Estimated by a model fitted to DFT

Formula  Method  Remark  Work of separation [J/m²]
Fm-3m Pb(110) on I-42d ZnCN2(110)  ML-r2SCAN+rVV10  this method failed a lab check: work of separation  0.4
GdSb(100)/PtGe2(110) stack  ML-r2SCAN+rVV10  -  1.4
Mo2C(101)/YAg(100) stack  ML-r2SCAN+rVV10  -  4
NbGa3(001)/RbI(110) stack  ML-r2SCAN+rVV10  this method failed a lab check: work of separation  0.4
CuPd(110) on ZnF2(110) (rutile structure)  ML-r2SCAN+rVV10  this method failed a lab check: a work of adhesion's change between two substrates  0.8
BP(110)/ScBO3(10-11) stack  ML-r2SCAN+rVV10  -  0.4
Hf(10-11)/ZnO(0001)A stack  ML-r2SCAN+rVV10  this method failed a lab check: work of separation  3.9
R-3m PtCoO2(0001) on P4/mmm MnPt(001)  ML-r2SCAN+rVV10  -  5.8
Pm-3m VRh3(100) on P2/c YTaO4(001)  ML-r2SCAN+rVV10  this method failed a lab check: work of separation  2.4
Pb(100)/Mo3Te4(10-11) stack  ML-r2SCAN+rVV10  -  0.8
HoAs(100)/V2B3(010) stack  ML-r2SCAN+rVV10  -  2.7
cubic ZnS(110)/BaCO3(001) stack  ML-r2SCAN+rVV10  -  0.3